PbSO4 (P21/c); ML-r²SCAN; universal anisotropy index: 0.65
Hf2Sc3Mn3Co3Ag (P6_3/mmc); ML-r²SCAN; universal anisotropy index: 0.177
TiRh15 (Pm-3m); ML-r²SCAN; universal anisotropy index: 0.37
Ho3Rh3Zn8 (Immm); ML-r²SCAN; universal anisotropy index: 0.56
YMnSi3 (I4mm); ML-r²SCAN; universal anisotropy index: 0.141
La12Ge2Te7As6 (I4/mmm); ML-r²SCAN; universal anisotropy index: 1.03
La5Ga4Al (P-6); ML-r²SCAN; universal anisotropy index: 1.25
SeAs (I4mm); ML-r2SCAN+rVV10; universal anisotropy index: 4.5
ErIrTi2 (Cmcm); ML-r²SCAN; universal anisotropy index: 0.60
CaPdP (Pmc2_1); ML-r²SCAN; universal anisotropy index: 0.246
Ca2Ag2In3 (C2/m); ML-r²SCAN; universal anisotropy index: 0.84
LuPu9O20 (P1); ML-r²SCAN; universal anisotropy index: 0.30